Surrogate-model predictions

## I4/mmm tin(IV) fluoride (001)/P4₃2₁2 copper(I) sulfide (101) interface
estimated r2SCAN+rVV10 results
interfacial work of separation: 0.44 J m⁻²

## P6₃/mmc ruthenium (0001)/C2/m tantalum ditelluride (201̄) interface
estimated r2SCAN+rVV10 results
interfacial work of separation: 1.86 J m⁻²